However they are worded, all statements below give machine-learned estimates of the named method's results, not calculations or measurements. Some random noise has been added.

ML-predicted DFT-r2SCAN work of separation for the Ru (0001)/BaSO4 (100) interface after the addition of H at an areal density of 8.4 nm^-2 (remark: not checked against measurements): about 0.1 J m⁻².
The ML-predicted DFT-r2SCAN data give the best-site segregation energy (interface minus semiconductor interior) for MoSi2 on Ge (111) with Bi on a host lattice site at the interface (remark: an idealized interface) as -1.5 eV.
ML-predicted DFT-r2SCAN | the TiNi2Ga (relaxed from COD 1522461)/Si (001) interface with the Mo_i defect (remark: an idealized interface) | interfacial segregation energy (energy at the preferred interface site, taking the semiconductor interior as zero) | about -2.04 eV
[ML-predicted DFT-r2SCAN] The segregation energy (minimum dopant energy over interface sites minus its energy within the semiconductor) for one Hf atom in an interstitial position sitting between the Sr film and the Si (110) surface (remark: an idealized interface) is -1.0 eV.
Modelling a film of Sc (0001) on Si2N2O (110) with O at 4.0 atoms per nm² at the interface (remark: not checked against measurements) with ML-predicted DFT-r2SCAN, one finds that the work of separation after relaxation is 2.4 J m⁻².
The table lists the ML-predicted DFT-HSE06 binding energy of the complex (neutral defects, energy released on pairing) for La on Ge's site next to interstitial Zn in zinc-blende SiGe (F-43m, an ordered alloy) as 2.7 eV.
We report the ML-predicted DFT-HSE06 interstitial detachment energy (cost of moving the added interstitial far from the cluster, all species neutral) for interstitial Fe added to a dopant-vacancy complex of composition Te4V in Si-I as about 0.9 eV.
Question: For an interface between Sc3Si5 and SiGe (110) containing Al at an interstitial site (remark: an idealized interface), what is the dopant segregation energy (best interface site relative to the semiconductor interior, negative if the interface is preferred) in ML-predicted DFT-r2SCAN? Answer: about -2.2 eV.
For the segregation energy for a single W interstitial located at the Si (110)/Na boundary (remark: an idealized interface), the ML-predicted DFT-r2SCAN value is about -1.8 eV.
Note on Ag (001) bonded to MoO2 (100) with 8.5 Si atoms per square nanometre in between (remark: not checked against measurements): relaxed film-substrate work of separation with ML-predicted DFT-r2SCAN is 1.3 J m⁻².
